Output of a DFT surrogate for possibly hypothetical materials (not simulated directly):

When substitutional iron on the aluminum site in orthorhombic Al$_{2}$Ru (space group Fddd) (under the most favorable growth conditions for the defect) is calculated with ML-r2SCAN with HSE06 band edges (remark: further charges may be stable), the formation energy with Fermi level in mid gap is 0.96 eV.

When W on Cu's site in CuSi2P3 (space group Cc) (in the growth that favours it most) is calculated with ML-r2SCAN with HSE06 band edges (remark: further charges may be stable), the formation energy with Fermi level in mid gap is 3.56 eV.

When substitutional arsenic on the sulfur site in alpha-Tb$_{2}$S$_{3}$ (under the most favorable growth conditions for the defect) is calculated with ML-r2SCAN with HSE06 band edges (remark: further charges may be stable), the formation energy with Fermi level in mid gap is 0.79 eV.

When substitutional silver on the indium site in hexagonal GaInSe$_{3}$ (space group P6$_{1}$) is calculated with an ML model of the study of a defect (r2SCAN, against HSE06's band edges) (remark: further charges may be stable), the defect's formation energy in mid-gap, under the growth that favours it is 0.82 eV.

When substitutional titanium on the aluminum site in tetragonal Al$_{2}$CaTe$_{4}$ (space group P4/nbm) (under the most favorable growth conditions for the defect) is calculated with ML-r2SCAN+rVV10 with HSE06 band edges (remark: further charges may be stable), the formation energy with Fermi level in mid gap is 0.96 eV.

We ran ML-r2SCAN+rVV10 with HSE06 band edges on a cobalt interstitial defect in rhombohedral ordered CdSe$_{0.25}$S$_{0.75}$ (space group R3m) (under the most favorable growth conditions for the defect) (remark: further charges may be stable) and found that its formation energy with Fermi level in mid gap is 1.23 eV.

We ran ML-r2SCAN with HSE06 band edges on Sn vacancy in Mg3SnSe4 (space group I-42m) (in the growth that favours it most) (remark: further charges may be stable) and found that its formation energy with Fermi level in mid gap is 0.47 eV.

When substitutional fluorine on the oxygen site in double perovskite MoCaSr$_{2}$O$_{6}$ (under the most favorable growth conditions for the defect) is calculated with ML-r2SCAN with HSE06 band edges (remark: further charges may be stable), the formation energy with Fermi level in mid gap is -1.07 eV.

When interstitial Pt in Zn2TaN3 (space group Cmc21) is calculated with an ML model of the study of a defect (r2SCAN, against HSE06's band edges) (remark: further charges may be stable), the defect's formation energy in mid-gap, under the growth that favours it is 5.16 eV.

We ran ML-r2SCAN+rVV10 with HSE06 band edges on P on S's site in Ag2CdSnS4 (space group Pc) (in the growth that favours it most) (remark: further charges may be stable) and found that its formation energy with Fermi level in mid gap is 1.69 eV.

When substitutional phosphorus on the oxygen site in triclinic Ti$_{6}$SrO$_{13}$ (space group P$\bar{1}$) is calculated with an ML model of the study of a defect (r2SCAN, against HSE06's band edges) (remark: further charges may be stable), the defect's formation energy in mid-gap, under the growth that favours it is -0.25 eV.

When interstitial C in ZnSiAsP (space group I212121) is calculated with an ML model of the study of a defect (r2SCAN, against HSE06's band edges) (remark: further charges may be stable), the defect's formation energy in mid-gap, under the growth that favours it is 3.93 eV.

When substitutional phosphorus on the sulfur site in orthorhombic Cu$_{2}$SiS$_{3}$ (space group Pmmn) is calculated with an ML model of the study of a defect (r2SCAN, against HSE06's band edges) (remark: further charges may be stable), the defect's formation energy in mid-gap, under the growth that favours it is 0.65 eV.

When a hafnium interstitial in tetragonal HfSc$_{4}$Se$_{8}$ (space group I4/mmm) (under the most favorable growth conditions for the defect) is calculated with ML-r2SCAN with HSE06 band edges (remark: further charges may be stable), the formation energy with Fermi level in mid gap is -1.47 eV.

We ran ML-r2SCAN+rVV10 with HSE06 band edges on substitutional strontium on the cesium site in monoclinic CsOH·3H$_{2}$O (space group P2$_{1}$/c) (under the most favorable growth conditions for the defect) (remark: further charges may be stable) and found that its formation energy with Fermi level in mid gap is 1.18 eV.

We ran ML-r2SCAN+rVV10 with HSE06 band edges on a vanadium interstitial in rhombohedral VUBa$_{3}$S$_{6}$ (space group R$\bar{3}$c) (under the most favorable growth conditions for the defect) (remark: further charges may be stable) and found that its formation energy with Fermi level in mid gap is 1.67 eV.